crystal & space group & system & method & remark & acceptor level (0/−) above E$_v$ [eV] \\
\hline
orthorhombic InBiAu$_6$O$_{12}$ & Pmc2$_1$ & oxygen-site vacancy (VO) & ML-DFT-HSE06 & further charges may be stable & 1.76 \\
rhombohedral Ba$_6$SbHf(BO$_3$)$_6$ & R-3 & barium-site vacancy (VBa) & ML-DD-RSH-CAM & further charges may be stable & 0.85 \\
K2Zn2HgGeH2S6 & P-1 & Zn vacancy & ML-DFT-HSE06 & further charges may be stable & 1.33 \\
HfS2 & R-3m & P on S's site & ML-DD-RSH-CAM & further charges may be stable & 0.86 \\
monoclinic InSbS & C2/m & oxygen at the sulfur position (OS) & ML-r²SCAN+rVV10 with HSE06 band edges & further charges may be stable & 1.48 \\
monoclinic LHO (La$_2$Hf$_2$O$_7$) & C2/m & aluminum at the hafnium position (AlHf) & ML-DD-RSH-CAM & further charges may be stable & 2.36 \\
monoclinic Na$_3$BSe$_3$ & P2$_1$/m & sodium-site vacancy (VNa) & ML-r²SCAN+rVV10 with HSE06 band edges & further charges may be stable & 0.75 \\
rhombohedral ordered In$_{0.5}$Ga$_{0.5}$P & R3m & titanium at the indium position (TiIn) & ML-DD-RSH-CAM & further charges may be stable & 1.43 \\
MgBPO5 & P3221 & Be on B's site & ML-r²SCAN with HSE06 band edges & further charges may be stable & 2.03 \\
MgCdTeSe & R3m & S on Mg's site & ML-r²SCAN+rVV10 with HSE06 band edges & further charges may be stable & 0.94 \\
Mg2Sn2As3P & C2 & Fe on Mg's site & ML-r²SCAN+rVV10 with HSE06 band edges & further charges may be stable & 1.51 \\
tetragonal Nb$_2$NiRuSn$_2$ & I-42d & aluminum at the tin position (AlSn) & ML-r²SCAN with HSE06 band edges & further charges may be stable & 0.00 \\
triclinic Rb$_6$PdGe$_2$S$_8$ & P-1 & nitrogen at the palladium position (NPd) & ML-DFT-HSE06 & further charges may be stable & 1.93 \\
MgNb2O6 & Pbcn & W on Nb's site & ML-DFT-HSE06 & further charges may be stable & 4.53 \\
tetragonal AgBP$_2$ & I-42d & phosphorus on the boron site (PB) & ML-DFT-HSE06 & further charges may be stable & 0.80 \\
monoclinic Cu$_2$SiS$_3$ & Cc & nitrogen at the sulfur position (NS) & ML-DFT-HSE06 & further charges may be stable & 0.19 \\